formula & space group & theory & result \\
\hline
ordered GeTe$_{0.875}$S$_{0.125}$ & R3, #146 & ML-HSE06 with spin-orbit coupling where it matters, averaged at 300 K, over all directions & average hole effective mass (HSE06) 0.218 m0 \\
Cs2Ag2ZrS4 & C222 & ML-r2SCAN+rVV10 & m$_h$* 1.21 m0 \\
RbSi$_3$O$_6$(OH) & P2$_1$2$_1$2$_1$, #19 & ML-r2SCAN & m$_h$* 15.9 m0 \\
Ba5Ga2Se8 & Cmce & ML-r2SCAN+rVV10 & m$_h$* 1.44 m0 \\
K$_3$InCl$_4$ & Cmmm, #65 & ML-r2SCAN+rVV10 & m$_h$* 5.0 m0 \\
SnBeCl$_4$ & I4$_1$/amd, #141 & ML-r2SCAN & m$_h$* 1.55 m0 \\
Co$_2$(BiO$_4$)(OH) & Pnnm, #58 & ML-r2SCAN+U & m$_h$* 2.78 m0 \\
BaMgH4 & Cmcm & ML-r2SCAN & m$_h$* 0.74 m0 \\
LaTa(PO$_4$)$_2$(SO$_4$) & Cc, #9 & ML-r2SCAN & m$_h$* 6.0 m0 \\
Mg$_3$MoPb$_4$F$_{16}$ & C2/c, #15 & ML-r2SCAN & m$_h$* 19.1 m0 \\
BiGa$_3$(BO$_3$)$_4$ & R32, #155 & ML-r2SCAN & m$_h$* 2.35 m0 \\
yttrium titanium tantalate (YTiTaO$_6$) & P$\bar{3}$, #147 & ML-r2SCAN & m$_h$* 3.17 m0 \\
Te$_2$ON$_2$ & Pca2$_1$, #29 & ML-r2SCAN & m$_h$* 1.26 m0 \\
HfTe$_3$O$_8$ & Ia$\bar{3}$, #206 & ML-r2SCAN & m$_h$* 8.9 m0 \\
NaMgZrV$_6$GaSe$_{16}$ & P1, #1 & ML-r2SCAN & m$_h$* 3.9 m0 \\
Cs$_2$PbBr$_2$Cl$_4$ & I4/mmm, #139 & ML-r2SCAN+rVV10 & m$_h$* 1.87 m0 \\